Estimates, from a fitted model

For each compound: ML-estimated static dielectric constant; ML-estimated band gap [eV]; ML-estimated formation enthalpy [eV atom⁻¹]; ML-estimated melting point [K]
Tl4SeO8 = 16, 2.5, -0.87, 980
K0.1Rb0.9Sn2Br5 = 21, 3.1, -1.15, 610
Ti0.125Pt0.125Zr0.25Hf0.25Sn0.25O2 = 25, 2.7, -2.82, 1900
BaHfGe3O9 = 9, 5.2, -2.60, 1800
Mg0.6Zn0.4O = 13, 5.3, -2.59, 2200
Y6SeO12 = 13, 4.0, -3.37, 2200
PbSn0.2Ti0.8O3 = 190, 3.7, -2.35, 1300
Be0.1Mg0.9O = 10, 7.6, -3.11, 2500
Ba2InNb0.94Ta0.06La0.036O6.054 = 30, 3.7, -2.96, 2300
YTiNbO6 = 25, 3.6, -3.37, 2000
Ba2YbTaSc0.0162Al0.0018O6.04 = 31, 4.1, -3.54, 2600
Sr2ErSbO6 = 16, 4.1, -3.05, 2500
Sr3Ta2NiO9 = 24, 3.9, -3.08, 2400
EuMn2F6 = 7.5, 4.9, -3.34, 1300
PFe(CaO3)2 = 16, 2.3, -2.83, 1700
Ti5Si3O12 = 10, 1.0, -3.06, 1700
NiGeO3 = 10, 3.8, -1.72, 1900
HoO3Yb = 20, 4.4, -3.86, 2600
EuCrSe3 [Pnma, no. 62] = 17, 0.60, -1.33, 1500
LiMg0.9Mn0.1AsO4 = 7.6, 4.4, -2.25, 1400
CaP2SO7 = 6.5, 6.8, -2.46, 970
Tb2HgO4 = 14, 3.2, -2.92, 1900
BaSr3Tb2Ti3O13 = 90, 3.5, -3.53, 2200
O3PbSn0.47Ti0.53 [P4mm, no. 99] = 790, 3.2, -2.08, 1500
Sr0.94Ca0.06ZrO3 = 36, 5.5, -3.67, 2800
AuBr2 = 7.8, 1.5, -0.17, 510
In19Sb3AsP15 = 14, 0.9, -0.30, 1100
HoTiNbO6 [Pnma, no. 62] = 29, 3.5, -3.37, 2000
NdSc0.72Mg0.28O3 = 24, 5.3, -3.77, 2300
Ba2LaTaO6 = 40, 4.5, -3.41, 2600
Sr2Al0.5Mn1.5O5 = 14, 2.1, -2.79, 1900
Co0.4Cu0.6Rh2S4 [Fd-3m, no. 227] = 14, 0.47, -0.55, 1400